Surrogate-model predictions

ML-predicted r²SCAN+rVV10 predicts that F-43m NbFeSb(110) on R-3m NaInSe2(10-14) has a work per unit area to separate the interface into two free surfaces of 1.4 J m-2.
ML-predicted r²SCAN+rVV10 gives Cmcm Hf3AlN(001) on Pbca PdS2(001) (remark: this method failed a lab check: work of separation) a work per unit area to separate the interface into two free surfaces of 2.5 J m-2.
ML-predicted r²SCAN+rVV10 gives P63/mmc Lu(10-10) on P-3m1 PtTe2(0001) a work per unit area to separate the interface into two free surfaces of 2.2 J m-2.
ML-predicted r²SCAN+rVV10 predicts that the LaCuO$_3$(01$\bar{1}$2)/Pd$_2$Ge(10$\bar{1}$0) interface has a work per unit area to separate the interface into two free surfaces of 2.7 J m-2.